{"formula": "interface of Sr0.5Pb0.5Zr0.75Hf0.25O3 with K0.5Na0.5SbO3, strained to CaZrO3 (001)", "xc": "an ML model of a dielectric-dependent hybrid + spin-orbit coupling", "remark": "this method failed a lab check", "band offset CBM(K0.5Na0.5SbO3) − CBM(Sr0.5Pb0.5Zr0.75Hf0.25O3) [eV]": -3.2}
{"formula": "Zn25.5Hf8.8Sn7.5O58.2 glass", "xc": "ML-r²SCAN", "remark": "a learned potential made the glass", "static relative permittivity": 15}